Formula  Space group  System  Method  Barrier height for migration [eV]
Ba3La(CN2)2F5  Cm  Ba migration by the interstitial mechanism, charge: 2, path: the easiest  ML-r²SCAN on a learned potential's paths  0.89
Ag2FePbS4  I-42m  Ag migration by the vacancy mechanism, charge: 1, path: the easiest  ML-HSE06 on a learned potential's paths  0.45
CdZn3S4  P-43m  S migration by the interstitial mechanism, path: the easiest  ML-r²SCAN on a learned potential's paths  0.52
trigonal SrMnWO$_{6}$  P-31c, #163  tungsten vacancy hopping, ion charge: 3, path: the easiest  ML-r²SCAN+U on a learned potential's paths  2.82